CuAl₅O₉(011̄2) surface (space group P3̄); ML-r²SCAN; ionization potential (IP): 6.81 eV
Ti₃Au deposited on BeTe (001); ML-r²SCAN with HSE06 band edges (remark: this method failed a lab check); electron barrier height: 1.71 eV
Zn₂Ge₂AsP₃ (space group C2), Al-for-Ge substitution; ML-r²SCAN with HSE06 band edges (remark: further charges may be stable); ε(-1/0) − Ev: 0.02 eV
ScBa₆Ni (space group C2/c), paired Ba-on-Sc and Sc-on-Ba antisites, charge: 0; ML-r²SCAN; total energy change on exchanging the positions of two nearby atoms: 0.66 eV
Na10U5Mn3Cl36 (space group P2/m); ML-r²SCAN+U+rVV10; hole effective mass mh*: 25.4 m_0
Ta₃AuP₈ (space group P2/m); ML-r²SCAN; ωp: 2.60 eV
Li₃SeAg₆(110) surface (space group P4mm); ML-r²SCAN; electron work function: 3.70 eV
AlSiSe₃ in bilayer form; ML-r²SCAN+rVV10 (remark: this method failed a lab check); work of separation: 0.246 J/m2
Sm₂O₃(111) surface (space group Ia3̄); ML-r²SCAN+rVV10 (remark: 4f levels left out); ionization potential (IP): 5.48 eV
ErFe₈V₄ (space group I4/mmm); ML-r²SCAN; shear modulus μ: 71 GPa
ScZn₄In (space group F4̄3m); ML-r²SCAN (remark: without LO-TO splitting); ω_max(Γ): 229 cm⁻¹
amorphous 85.1SrO-14.9B₂O₃ (mol%); ML-r²SCAN+rVV10 (remark: a learned potential made the glass); mass density ρm: 4.16 g/cc